We used a machine-learned model to estimate what the named method would give for every value below; these are not calculations or measurements. Some random noise has been added.

The estimated HSE06 functional places the pair binding energy (energy of the isolated neutral defects minus that of the neutral pair) for the nearest-neighbour pair of Cl occupying one O site and the Mn_i defect in litharge-type SnO at 0.24 eV.
Estimated HSE06 predicts the binding energy (neutral pair relative to its separate neutral parts, positive if bound) for the Na-on-W substitution paired with an extra Ru atom on the monolayer at nearest-neighbour distance in monolayer WSe2 to be about 2.37 eV.
What does estimated HSE06 give for the pair stabilization energy (energy saved by combining two neutral defects into a neutral complex) of a vacant Se site and vanadium on the W sublattice in adjacent positions in the bulk 2H-WSe2 lattice? 0.5 eV.
For Y2O3 with a single N interstitial sitting right next to La substituting for Y, estimated HSE06 gives the association energy (energy released on pairing, with all species neutral) as 0.3 eV.
For the neutral-pair binding energy (positive when the pair is more stable than its separate neutral parts) of a complex of a single As atom replacing O and the Te_O substitutional defect at nearest-neighbour separation in tetragonal SrTiO3, estimated HSE06 yields 1.7 eV.
The estimated HSE06 number for the binding energy (energy released when two neutral defects form a neutral pair) of one C atom in an interstitial position in the first coordination shell of Ca at a site normally held by In in zinc-blende InP is 1.15 eV.
When a single La atom replacing Ga and the V_Sb defect side by side in GaSb (F-43m) (remark: all defects neutral) is treated with estimated HSE06, the pairwise binding energy is about 2.4 eV.
Modelling substitutional vanadium on the B site paired with the N monovacancy at nearest-neighbour distance in bulk hexagonal BN (remark: all defects neutral) with estimated HSE06, one finds that the pairwise binding energy is about 4.1 eV.
At the estimated HSE06 level, the binding energy (drop in energy from two distant neutral defects to one neutral pair) for the 1NN complex of Br occupying one O site with a single Ti interstitial in HfO2 (P21/c) is -0.9 eV.
For the binding energy of a pair of adjacent defects in WS2 (P63/mmc) comprising H substituting for S and one F atom in place of a host S atom (remark: all defects neutral), estimated HSE06 yields 0.9 eV.
Estimated HSE06 predicts the binding energy for the first-neighbour pair formed by a single Cr atom replacing Mo and interstitial Co in bulk 2H-MoS2 (remark: all defects neutral) to be 0.9 eV.
We report the estimated HSE06 neutral-pair binding energy for a defect pair in quartz-type GeO2 with P on the O sublattice next to Ag on the Ge sublattice as 6.2 eV.
Note that the estimated HSE06 binding energy (cost of moving the two defects far apart, all species neutral) for the Si-on-Ge substitution adjacent to the Se_O substitutional defect in GeO2 (P3121) is about 0.1 eV.
The estimated HSE06 number for the defect binding energy (pair and separate parts all uncharged, positive means bound) of the Mo_In substitutional defect and the Ru interstitial side by side in InP is 1.4 eV.
The complex binding energy (sum of the two neutral formation energies minus that of the neutral pair) for an extra C atom on the monolayer immediately neighbouring an added N atom on top of the layer in monolayer MoSe2, according to estimated HSE06, is about 2.1 eV.
Estimated HSE06 binding energy (energy released when two neutral defects form a neutral pair) for the Ag_Al substitutional defect as a nearest neighbour of a vacant O site in α-Al2O3: 7.0 eV.
With the estimated HSE06 functional, the binding energy (drop in energy from two distant neutral defects to one neutral pair) for cubic BN containing one Cl atom in place of a host N atom and one B atom in an interstitial position as nearest neighbours works out to -0.1 eV.
